These calculated values have been blurred a little, so none is exact.

Going by approximate HSE06, the energy at the top of the highest solute-atom jump for V_Ga-mediated Ge_Ga diffusion in GaAs (gallium monoarsenide) (F-43m, zinc-blende, -2 charge state) should be about 2.07 eV.
Next is V_P-mediated Se_P diffusion in InP (indium monophosphide) (F-43m, zinc-blende, neutral), where approximate HSE06 puts the energy at the top of the highest solute-atom jump at about 1.1 eV.
For V_As-mediated Se_As diffusion in GaAs (gallium monoarsenide) (F-43m, zinc-blende, +2 charge state) (remark: The guest and the vacancy have formal charges of one sign, so they may repel, and be kept together only by the definition), approximate r2SCAN gives the energy at the top of the highest solute-atom jump as about 2.01 eV.
Checked the approximate HSE06 energy at the top of the highest solute-atom jump for F migration by the vacancy mechanism in Sc2O3 (Ia-3, bixbyite, on O's site, paired with a vacancy of O, charge +1) (remark: At the highest saddle the closed shell isn't the lowest electronic state) and got 2.51 eV.
[approximate r2SCAN] The energy at the top of the highest solute-atom jump for V_Ni-mediated Pd_Ni diffusion in NiSi (nickel monosilicide) (Pnma, orthorhombic) is about 1.8 eV.
If approximate r2SCAN is used for V_Zn-mediated Al_Zn diffusion in ZnSe (zinc monoselenide) (F-43m, zinc-blende, -1 charge state), the resulting energy at the top of the highest solute-atom jump is 2.07 eV.
Note on V_Rh-mediated Ni_Rh diffusion in Rh (metallic rhodium) (Fm-3m, fcc): energy at the top of the highest solute-atom jump with approximate r2SCAN is 0.8 eV.
For V_Ni-mediated Mg_Ni diffusion in Ni (nickel) (Fm-3m, fcc), the energy at the top of the highest solute-atom jump expected from approximate r2SCAN is about 0.17 eV.
If approximate r2SCAN is used for V_O-mediated Cl_O diffusion in Y3Al5O12 (yttrium aluminium garnet) (Ia-3d, garnet, +3 charge state), the resulting energy at the top of the highest solute-atom jump is about 1.47 eV.
For a system consisting of V_Ga-mediated Zn_Ga diffusion in GaSb (gallium(III) antimonide) (F-43m, zinc-blende, -4 charge state) (remark: The guest and the vacancy have formal charges of one sign, so they may repel, and be kept together only by the definition), the approximate r2SCAN energy at the top of the highest solute-atom jump is about 1.7 eV.
Note that the approximate HSE06 energy at the top of the highest solute-atom jump for V_Ga-mediated B_Ga diffusion in GaAs (gallium monoarsenide) (F-43m, zinc-blende, -3 charge state) is about 2.98 eV.
With exchange and correlation described by approximate HSE06, the energy at the top of the highest solute-atom jump for V_O-mediated C_O diffusion in HfSiO4 (hafnium(IV) silicate) (I4_1/amd, zircon-type, -2 charge state) (remark: At the highest saddle the closed shell isn't the lowest electronic state) is about 3.71 eV.
